Machine-learning estimates, not calculations

hexagonal NbN(10$\bar{1}$2)/hexagonal BN(0001) interface | estimated r2SCAN+rVV10 (remark: this method failed a lab check: work of separation) | work of separation: 0.87 J/m²
Pt(100)/ZnAl$_2$O$_4$(110) interface | estimated r2SCAN+rVV10 (remark: this method failed a lab check: work of separation) | work of separation: 1.57 J/m²
CoGa$_3$(001)/Sc$_3$InN(110) interface | estimated r2SCAN+rVV10 | work of separation: 2.79 J/m²
AlF$_3$(10$\bar{1}$4)/CaO$_2$(001) interface | estimated r2SCAN+rVV10 | work of separation: 0.49 J/m²
P4/mbm Nb3B2(100) on Fd-3m Ag2MoO4(110) | estimated r2SCAN+rVV10 (remark: this method failed a lab check: work of separation) | work of separation: 3.01 J/m²
TaS$_3$(10$\bar{1}$)/Cs$_2$PbCl$_6$(110) interface | estimated r2SCAN+rVV10 (remark: this method failed a lab check: work of separation) | work of separation: 0.16 J/m²
Y$_5$Ge$_3$(0001)/AcH$_2$(111) interface | estimated r2SCAN+rVV10 | work of separation: 1.45 J/m²
TiAl$_3$(112)/CaF$_2$(110) interface | estimated r2SCAN+rVV10 (remark: this method failed a lab check: work of separation) | work of separation: 0.63 J/m²